Machine-learning estimates, not calculations

Calculations on Ca on In's site next to F on O's site in bixbyite In2O3 with surrogate HSE06 yield a binding energy (positive if they attract) (between neutral defects) of 2.72 eV. Calculations on the first-neighbour pair formed by the Be-on-Al substitution and a single Cu atom replacing Al in θ-Al2O3 with ML-predicted HSE06 yield a binding energy when E_F lies at mid-gap of -0.24 eV. Calculations on the Na_Mg-Zr_Mg pair in rock-salt MgO with estimated HSE06 yield a binding energy (positive if they attract) (Fermi level at mid-gap) of 0.9 eV. Calculations on La_int with charge +3 in LiTaO3 (rhombohedral) with ML-estimated HSE06 yield a kinetic barrier to long-range diffusion of 3.05 eV. Calculations on a complex of Be at a Hf site and Sc on the Hf site in monoclinic HfO2 (P21/c) with surrogate HSE06 (remark: shallow levels aren't counted) yield a 0/-1 ionization level above the VBM of 1.04 eV. Calculations on sodium in place of one cerium atom paired with a missing cerium atom in fluorite CeO2 with surrogate HSE06 yield a reaction energy gain for Na_Ce(-3) + v_Ce(0) → Na_Ce–v_Ce(-3) of 0.89 eV. Calculations on C on the O sublattice as a nearest neighbour of a single Cd atom replacing Ga in beta-Ga2O3 (C2/m) with surrogate HSE06 yield a binding energy (positive if they attract) (Fermi level at the host's own trapped hole's level) of 3.46 eV. With ML-estimated HSE06, we obtain for the 1NN complex of interstitial C with one Pd atom in place of a host Si atom in diamond cubic Si (Fd-3m) (remark: shallow levels aren't counted) a ε(+1/0) measured down from the conduction band edge of 0.96 eV. Calculations on the La_Al-P_N pair in wurtzite AlN (P63mc) with ML-estimated HSE06 yield a binding energy (positive if they attract) (Fermi level at the valence band's top) of 1.3 eV. Calculations on tantalum on the gallium site beside a phosphorus atom occupying a gallium site in wurtzite GaN (P63mc) with ML-estimated HSE06 (remark: shallow levels aren't counted) yield a position of the +1/0 level above the VBM of 2.85 eV. With ML-estimated HSE06, we obtain for the Pd-on-Ge substitution paired with a vacancy left by a missing Si atom at nearest-neighbour distance in zinc-blende SiGe (F-43m) (an ordered alloy) a binding energy for E_F pinned at the conduction band's bottom of 1.29 eV. With ML-HSE06, we obtain for Br on O's site next to Mg on Cu's site in cuprite Cu2O a binding energy (positive if they attract) (Br_O(+1) + Mg_Cu(+1) → Br_O–Mg_Cu(+2)) of -0.41 eV. With ML-HSE06, we obtain for the La_Hf-Mo_Hf pair in hafnon, HfSiO4 (remark: shallow levels aren't counted) a ε(-2/-3) − E_V of 6.64 eV. With ML-HSE06, we obtain for Ti on the Zn sublattice paired with interstitial Co at nearest-neighbour distance in zinc-blende ZnS a pair binding energy (Ti_Zn(+1) + Co_i(+1) → Ti_Zn–Co_i(+2)) of -0.26 eV. Calculations on Ta(Ga) diffusing via V(Ga) with charge -1 in GaSb (zinc-blende) with surrogate HSE06 yield a diffusion barrier of 1.96 eV. With estimated HSE06, we obtain for substitutional lithium on the molybdenum sublattice beside a K_Mo substitution in bulk 2H-MoS2 (remark: shallow levels aren't counted) a ε(0/-1) − E_V of 0.38 eV.